Estimated by a model fitted to DFT

h-BN (P63/mmc), Ge substituting for B next to interstitial Na / estimated HSE06 (remark: shallow levels aren't counted) / energy of the +1/0 transition above the valence band top 2.12 eV
ZnTe (F-43m), Se hopping via vacancies, zinc-blende, on Te's site, paired with a vacancy of Te, charge 0 / ML-HSE06 / migration barrier 2.12 eV